A fitted model's guesses for known or invented materials (not simulated directly).

| crystal | theory | remark | work of separation W_sep [J/m²] |
|---|---|---|---|
| P6/mmm YSi2(10-11) on Fm-3m RbH(100), fit 2 | ML-r²SCAN+rVV10 | this method failed a lab check | 0.4 |
| P-6m2 NbN(10-10) on Pm-3m FeNi3(111) | ML-r²SCAN+rVV10 | this method failed a lab check | 3.2 |
| P63/mmc Pm(0001) on Pm-3m AuZn(110) | ML-r²SCAN+rVV10 | this method failed a lab check | 2.9 |
| film of tetragonal SnO2(110) on tetragonal TiAl(101) | ML-r²SCAN+rVV10 | this method failed a lab check | 3.3 |